These calculated values have been blurred a little, so none is exact

Q: What does approximate HSE06 give for a complex of one F atom in an interstitial position and the Cd-on-Ga substitution at nearest-neighbour separation in wurtzite GaN (remark: Cd_Ga–F_i can rearrange into a lower defect; F_i can rearrange into a lower defect)?
A: The binding energy of the -2 complex is -0.16 eV.

Task: estimate the approximate HSE06 result for one Mg atom in place of a host Zr atom directly beside the Y-on-Zr substitution in monoclinic ZrO2.
Answer: binding energy of the -1 complex 0.17 eV

Q: What does approximate HSE06 give for S substituting for O immediately neighbouring substitutional Zr on the Si site in alpha-quartz SiO2?
A: The binding energy (positive if they attract) (between neutral defects) is 0.23 eV.

Task: estimate the approximate HSE06 result for an extra F atom between lattice sites with one H atom in an interstitial position as its nearest neighbour in bixbyite In2O3 (space group Ia-3) (remark: F_i can rearrange into a lower defect).
Answer: binding energy of the pair in charge state +1 0.08 eV

Q: What does approximate HSE06 give for sulfur replacing a nitrogen atom beside substitutional germanium on the aluminum sublattice in wurtzite AlN (space group P63mc)?
A: The energy released by the reaction Ge_Al(-1) + S_N(0) → Ge_Al–S_N(-1) is 1.06 eV.

Task: estimate the approximate HSE06 result for B on Si's site next to Be on Si's site in 4H-SiC (space group P63mc).
Answer: energy released by the reaction B_Si(-1) + Be_Si(-1) → B_Si–Be_Si(-2) -0.02 eV

Q: What does approximate HSE06 give for one Se atom in place of a host As atom immediately neighbouring Mg substituting for Ga in zinc-blende GaAs?
A: The energy released by the reaction Mg_Ga(-1) + Se_As(+1) → Mg_Ga–Se_As(0) is 0.09 eV.

Task: estimate the approximate HSE06 result for interstitial Cu with the Sr-on-Hf substitution as its nearest neighbour in m-HfO2 (remark: the host may rearrange around Sr_Hf(0)).
Answer: pair binding energy (Sr_Hf(0) + Cu_i(+2) → Sr_Hf–Cu_i(+2)) 0.38 eV